A fitted model's guesses for possibly hypothetical materials (not first-principles results):

## SnCr2O7(O3) [P2_1/m, #11]
ML-HSE06 results
refractive index: 1.82

## Ga7Ge6Te3S13 [C2/m]
ML-r²SCAN and r²SCAN+rVV10 results
refractive index: 2.83

## CdGeN2 [I-42d, #122]
ML-r²SCAN results
refractive index: 2.52

## Ba3FeUO7 [I4mm, #107]
ML-PBEsol+U, on the structure from r²SCAN+U, of the electrons alone, at long wavelengths results
refractive index: 2.24

## Tl2MgSnSe4 [I-42m, #121]
ML-r²SCAN results
refractive index: 2.82

## Ag6MoSe3O9 [Pc]
ML-r²SCAN, of the electrons alone, at long wavelengths results
refractive index: 2.41

## Al2Ni2O5 [P4/mmm, #123]
ML-HSE06 results
refractive index: 1.97

## YMnInTe3 [Pnma]
ML-HSE06 results
refractive index: 3.09